Surrogate-model predictions

1. θ-aluminum(III) oxide, defect pair of substitutional Nb on the Al site and substitutional Zn on the Al site: ML-HSE binding energy (positive if they attract) (Nb_Al(+2) + Zn_Al(-1) → Nb_Al–Zn_Al(+1)) 1.17 eV
2. CuAu-I ordered In0.5Ga0.5As (P-4m2), defect pair of substitutional Cu on the In site and substitutional Si on the Ga site, an ordered alloy: estimated HSE binding energy (positive if they attract) (Fermi level at the conduction band's bottom) 0.55 eV
3. monoclinic zirconium(IV) oxide, defect pair of the Zr vacancy and the Na interstitial: ML-predicted HSE binding energy (positive if they attract) (v_Zr(0) + Na_i(+1) → v_Zr–Na_i(+1)) 1.68 eV
4. bixbyite diindium trioxide, defect pair of substitutional Be on the In site and the H interstitial: estimated HSE binding energy (positive if they attract) (Be_In(0) + H_i(+1) → Be_In–H_i(+1)) 0.65 eV
5. zinc-blende indium monophosphide (F-43m), defect pair of substitutional Sn on the In site and the Na interstitial: estimated HSE binding energy (positive if they attract) (between neutral defects) -0.27 eV
6. indium gallium zinc oxide (P2/m), defect pair of substitutional Al on the In site and substitutional Si on the Zn site, an ordered alloy: surrogate HSE binding energy (positive if they attract) (Fermi level at the valence band's top) -0.03 eV
7. 4H-carborundum, defect pair of substitutional As on the C site and substitutional Au on the Si site: surrogate HSE binding energy (positive if they attract) (As_C(+1) + Au_Si(-2) → As_C–Au_Si(-1)) 1.66 eV
8. cubic yttrium sesquioxide (Ia-3), defect pair of substitutional Mn on the Y site and substitutional Ti on the Y site: ML-HSE binding energy (positive if they attract) (Mn_Y(+2) + Ti_Y(+1) → Mn_Y–Ti_Y(+3)) -0.02 eV
9. fluorite calcium difluoride, defect pair of substitutional Cl on the F site and substitutional N on the F site: ML-predicted HSE binding energy (positive if they attract) (Cl_F(0) + N_F(-2) → Cl_F–N_F(-2)) 0.37 eV
10. rutile tin(IV) oxide (P42/mnm), defect pair of substitutional Mo on the Sn site and the Sn vacancy: ML-predicted HSE binding energy (positive if they attract) (Mo_Sn(+1) + v_Sn(-2) → Mo_Sn–v_Sn(-1)) 3.52 eV
11. zinc-blende cadmium(II) telluride, defect pair of substitutional K on the Cd site and substitutional W on the Cd site: estimated HSE binding energy (positive if they attract) (K_Cd(-1) + W_Cd(0) → K_Cd–W_Cd(-1)) 0.1 eV
12. diamond cubic Si (Fd-3m), N on Si's site next to interstitial vanadium (V, which isn't a vacancy): ML-HSE binding energy (positive if they attract) (Fermi level at the conduction band's bottom) 2.1 eV
13. B1 magnesium monoxide, defect pair of substitutional N on the O site and substitutional S on the O site: ML-predicted HSE binding energy (positive if they attract) (N_O(+1) + S_O(0) → N_O–S_O(+1)) 0.98 eV
14. cubic scandium sesquioxide, defect pair of substitutional Be on the Sc site and the H interstitial: surrogate HSE binding energy (positive if they attract) (Fermi level at mid-gap) 1.14 eV
15. monoclinic hafnium(IV) oxide, defect pair of substitutional F on the O site and substitutional Li on the Hf site: estimated HSE binding energy (positive if they attract) (F_O(+1) + Li_Hf(+1) → F_O–Li_Hf(+2)) 0.2 eV
16. diamond-cubic Ge (Fd-3m), C on Ge's site next to interstitial Mn: surrogate HSE binding energy (positive if they attract) (C_Ge(0) + Mn_i(+2) → C_Ge–Mn_i(+2)) 0.12 eV
17. wurtzite ZnO (P63mc), F on O's site next to Mn on Zn's site: ML-predicted HSE binding energy (positive if they attract) (F_O(+1) + Mn_Zn(0) → F_O–Mn_Zn(+1)) 0.13 eV
18. C (Fd-3m), B on C's site next to Se on C's site: surrogate HSE binding energy (positive if they attract) (B_C(-1) + Se_C(+2) → B_C–Se_C(+1)) 2.94 eV
19. w-aluminium nitride, defect pair of substitutional Mn on the Al site and the N self-interstitial: surrogate HSE binding energy (positive if they attract) (Mn_Al(+1) + N_i(+1) → Mn_Al–N_i(+2)) 0.35 eV
20. gallium(III) antimonide-I, defect pair of substitutional F on the Sb site and the Mn interstitial: ML-HSE binding energy (positive if they attract) (F_Sb(-1) + Mn_i(0) → F_Sb–Mn_i(-1)) 1.52 eV
21. alpha-quartz silicon(IV) oxide, defect pair of substitutional Be on the Si site and the Cu interstitial: ML-predicted HSE binding energy (positive if they attract) (Fermi level at the valence band's top) 1.44 eV
22. wurtzite gallium mononitride, defect pair of substitutional S on the N site and the Ni interstitial: surrogate HSE binding energy (positive if they attract) (between neutral defects) 0.05 eV
23. molybdenite (moly disulfide) (P63/mmc), defect pair of substitutional Re on the Mo site and substitutional Sn on the Mo site: ML-estimated HSE binding energy (positive if they attract) (Re_Mo(+1) + Sn_Mo(-1) → Re_Mo–Sn_Mo(0)) 0.43 eV
24. monoclinic gallium sesquioxide, defect pair of substitutional As on the O site and the K interstitial: ML-HSE binding energy (positive if they attract) (As_O(0) + K_i(+1) → As_O–K_i(+1)) 0.15 eV
25. Si2N2O (Cmc21), vacancy of N next to interstitial Ni: ML-predicted HSE binding energy (positive if they attract) (Fermi level at the valence band's top) -1.05 eV
26. 2H-tungsten(IV) sulfide, defect pair of substitutional Be on the W site and substitutional Se on the S site: estimated HSE binding energy (positive if they attract) (Fermi level at mid-gap) 0.07 eV
27. 2H-tungsten(IV) selenide (P63/mmc), defect pair of substitutional C on the Se site and substitutional Nb on the W site: ML-estimated HSE binding energy (positive if they attract) (C_Se(0) + Nb_W(-1) → C_Se–Nb_W(-1)) -0.04 eV
28. hafnon (hafnium(IV) silicate), defect pair of substitutional Al on the Hf site and substitutional Nb on the Hf site: ML-estimated HSE binding energy (positive if they attract) (between neutral defects) 3.36 eV
29. ordered Hf0.5Zr0.5O2 (Pc), defect pair of substitutional Ca on the Hf site and the K interstitial, an ordered alloy: estimated HSE binding energy (positive if they attract) (Ca_Hf(0) + K_i(+1) → Ca_Hf–K_i(+1)) 0.42 eV
30. h-boron nitride (P63/mmc), defect pair of substitutional Be on the B site and substitutional Cl on the N site: ML-predicted HSE binding energy (positive if they attract) (between neutral defects) 5.29 eV
31. zinc-blende Si0.5Ge0.5, defect pair of substitutional Al on the Ge site and substitutional H on the Si site, an ordered alloy: ML-HSE binding energy (positive if they attract) (Fermi level at mid-gap) 0.35 eV
32. hexagonal La2O3 (P-3m1), C on O's site next to F on O's site: ML-predicted HSE binding energy (positive if they attract) (C_O(+4) + F_O(+1) → C_O–F_O(+5)) -0.46 eV